filled β-Mn-type Mo3Pt2N, (310) face by ML-r2SCAN -> vacuum work function 4.44 eV
Pm8Ag3Hg4Rh in P-3m1, (11-20) face by ML-r2SCAN+rVV10 -> vacuum work function 3.39 eV
Sc2MgAl in P4/mmm, (001) face by ML-r2SCAN -> vacuum work function 3.48 eV
USi5 in C2/m, (010) face by ML-r2SCAN -> vacuum work function 4.27 eV
NaLiSn2 in P4/mmm, (111) face by ML-r2SCAN -> vacuum work function 3.47 eV
EuOBr in P4/nmm, (113) face by ML-r2SCAN -> vacuum work function 5.94 eV
V3Tc3Al2 in Cmcm, (010) face by ML-r2SCAN -> vacuum work function 4.66 eV
Pd3Sr in I4/mmm, (111) face by ML-r2SCAN -> vacuum work function 3.19 eV